Surrogate-model predictions

## Ta$_2$O$_5$(100) with a Hf$_3$AlN(001) overlayer
ML-r2SCAN+rVV10 results
remark: this method failed a lab check: work of separation
work of separation (WoS): 2.43 J m-2

## Fe(111) with a Fe$_3$Al$_2$Si$_4$(010) overlayer
ML-r2SCAN+rVV10 results
work of separation (WoS): 4.43 J m-2

## Nd$_2$O$_2$S(0001) with a ScB$_{12}$(111) overlayer
ML-r2SCAN+rVV10 results
remark: this method failed a lab check: work of separation
work of separation (WoS): 1.68 J m-2

## Ti$_2$AlN(0001) with a ZrW$_2$(111) overlayer
ML-r2SCAN+rVV10 results
work of separation (WoS): 5.3 J m-2